Learned estimates of DFT results for possibly hypothetical materials (not first-principles results)

ML-r2SCAN+rVV10 predicts that Ti$_5$Si$_3$(10-10) [P6$_3$/mcm]/ZnGa$_2$O$_4$(100) [Fd-3m] (remark: this method failed a lab check) has a work of separation of 4.12 J/m². ML-r2SCAN+rVV10 predicts that MgAl$_2$O$_4$(100) [Fd-3m]/CuGaSe$_2$(101) [I-42d] (remark: this method failed a lab check) has a work of separation of 1.27 J/m². ML-r2SCAN+rVV10 predicts that Imma Zn2SnO4(101) [spinel (111)] on Fd-3m Ge(111) (remark: this method failed a lab check) has a work of separation of 1.60 J/m². ML-r2SCAN+rVV10 predicts that KHoS$_2$(0001) [R-3m]/Mo$_3$B$_2$(201) [P4/mbm] (remark: this method failed a lab check) has a work of separation of 0.43 J/m². ML-r2SCAN+rVV10 predicts that Fd-3m YPt2(110) on Pnma Sr3SiO(100) (remark: this method failed a lab check) has a work of separation of 2.01 J/m². ML-r2SCAN+rVV10 gives Pnma SrTa2O6(100) on Cmcm LaRh(010) (remark: this method failed a lab check) a work of separation of 1.34 J/m². ML-r2SCAN+rVV10 gives HgCdTe$_2$(001) [P-4m2] [zincblende (100)]/Ba$_2$CaWO$_6$(101) [I4/m] (remark: this method failed a lab check) a work of separation of 0.68 J/m². ML-r2SCAN+rVV10 gives Nb$_4$AlC$_3$(0001) [P6$_3$/mmc]/CuInS$_2$(101) [I-42d] (remark: this method failed a lab check) a work of separation of 2.86 J/m².